Estimates, from a fitted model

compound | ML-estimated atomic volume [Å³]
ErLiS$_{2}$: 20.3
As$_{2}$CaCl$_{2}$Cs$_{2}$O$_{6}$: 21.2
BiFS: 20.1
O$_{4}$Sm$_{2}$Zn: 14.69
CdBiTe1.2Se0.8Cl: 28.7
SrCSe2O8: 14.21
As$_{3}$LiNi$_{2}$O$_{19}$P$_{6}$: 12.85
NaSr2Cr3B2O10: 11.20